Approximate values: calculated results with some random noise added.

For the ΔE_seg (bulk Si → interface) for beryllium occupying Ge or Si lattice sites at the interface of germanium on (001)-oriented silicon (impurity sheet density 0.84×10¹⁴ cm⁻²), the approximate DFT (r2SCAN) value is about -1.10 eV.
The E(solute at interface) − E(solute in bulk Si0.75Ge0.25) for substitutional S on Ge or Si sites at the Si/Si0.75Ge0.25(001) heterointerface (impurity sheet density 1.66×10¹⁴ cm⁻²) (remark: the alloy is an ordered stand-in), according to approximate DFT (r2SCAN), is about 0.06 eV.
Within approximate DFT (r2SCAN), the E(solute at interface) − E(solute in bulk GaAs) for In0.25Ga0.75As on GaAs(001) with H incorporated interstitially at the interface (impurity sheet density 1.56×10¹⁴ cm⁻²) comes to -0.1 eV.
What does approximate DFT (r2SCAN) give for the E(solute at interface) − E(solute in bulk Si0.5Ge0.5) of the Si0.5Ge0.5/Si(001) heterojunction with Al on an interfacial Ge or Si site (impurity sheet density 1.69×10¹⁴ cm⁻²) (remark: the alloy is an ordered stand-in)? 0.09 eV.
With approximate DFT (r2SCAN), the ΔE_seg (bulk Si → interface) for the Si0.75Ge0.25/Si(110) heterojunction with In on an interfacial Ge or Si site (impurity sheet density 0.6×10¹⁴ cm⁻²) (remark: the alloy is an ordered stand-in) is about -0.1 eV.
Using approximate hybrid DFT (HSE06), we find that the E(solute at interface) − E(solute in bulk InP) for Fe in place of Ga or In at the interface of In0.5Ga0.5As on InP(001) (1.43×10¹⁴ per cm²) is -0.05 eV.
The E(solute at interface) − E(solute in bulk In0.5Ga0.5P) obtained with approximate hybrid DFT (HSE06) for S in place of As or P at the interface of In0.5Ga0.5P on GaAs(001) (1.56×10¹⁴ per cm²) is about 0.00 eV.
Approximate DFT (r2SCAN) puts the ΔE_seg (bulk Ge → interface) for Br as an interstitial at the interface of Ge on Si(110) (1.59×10¹⁴ per cm²) (remark: another sort of site lies lower) at about -0.03 eV.
Using approximate hybrid DFT (HSE06), we find that the E(solute at interface) − E(solute in bulk GaN) for In0.25Ga0.75N on GaN(0001) with H incorporated interstitially at the interface (impurity sheet density 2.85×10¹⁴ cm⁻²) is -0.56 eV.
The ΔE_seg (bulk Si → interface) that approximate hybrid DFT (HSE06) assigns to Sb in place of Ge or Si at the interface of Si0.75Ge0.25 on Si(110) (1.19×10¹⁴ per cm²) (remark: the alloy is an ordered stand-in) is about 0.0 eV.
The approximate DFT (r2SCAN) prediction for the E(solute at interface) − E(solute in bulk GaAs) of B_Al or B_Ga at the AlAs/GaAs(001) interface (impurity sheet density 1.56×10¹⁴ cm⁻²) is about 0.0 eV.
